Crystal & Functional & Unrelaxed work of separation [J/m²] \\
\hline
single-layer WSe$_{2}$ in contact with Sb(01-12) & ML-r2SCAN+rVV10 & 0.3 \\
single-layer SnO in contact with RuAl(110) & ML-r2SCAN+rVV10 & 2.0 \\